A fitted model's guesses for possibly hypothetical materials:

compound & symmetry & case & method & remark & transition level below conduction band (+1/0) [eV] \\
\hline
orthorhombic LiCd₂AlS₄ & Pmn2₁ & Mn_{Al} & ML-DD-RSH-CAM & further charges may be stable & 3.0 \\
cubic NbRuSb & F4̄3m & Te_{Sb} & ML-DFT-HSE06 & further charges may be stable & 0.0 \\
monoclinic ZnSb₂O₆ & C2/m & Oᵢ & ML-DFT-HSE06 & further charges may be stable & 2.0 \\
rhombohedral ZnInGaO₄ & R3m & H_{O} & ML-DD-RSH-CAM & further charges may be stable & 0.3 \\
RbNb3O8 & Cmcm & Nb vacancy & ML-DFT-HSE06 & further charges may be stable & 3.0 \\
tetragonal La₂Na₂O₂TeSe & P4mm & V_{Te} & ML-DFT-HSE06 & further charges may be stable & 0.8 \\
Ag2Al2Te3S & C2 & Ti on Al's site & ML-r2SCAN+rVV10 with HSE06 band edges & further charges may be stable & 1.5 \\
monoclinic CsLiPuO₃ & P2₁/m & Liᵢ & ML-r2SCAN with HSE06 band edges & further charges may be stable & 0.4 \\
rhombohedral Mg₂P₂Se₆ & R3̄ & F_{Se} & ML-DFT-HSE06 & further charges may be stable & 2.4 \\
Cd4TeS3 & R3m & F on S's site & ML-r2SCAN+rVV10 with HSE06 band edges & further charges may be stable & 0.0 \\
triclinic Cr₂Cd₂In₂Ge₂S₇ & P1̄ & S_{Cd} & ML-r2SCAN+rVV10 with HSE06 band edges & further charges may be stable & 1.3 \\
trigonal MgZnSeS & P3m1 & Al_{Mg} & ML-DFT-HSE06 & further charges may be stable & 0.0 \\
tetragonal AgInGeS₄ & I4̄ & B_{Ge} & ML-r2SCAN with HSE06 band edges & further charges may be stable & 2.2 \\
Cu2CdSiS4 & Pmn21 & Cr on Cu's site & ML-r2SCAN with HSE06 band edges & further charges may be stable & 1.2 \\
rhombohedral SrZnO₂ & R3̄m & Ga_{Sr} & ML-DD-RSH-CAM & further charges may be stable & 1.6 \\
Ba3(AsO4)2 & R-3m & Se on As's site & ML-r2SCAN with HSE06 band edges & further charges may be stable & 2.1 \\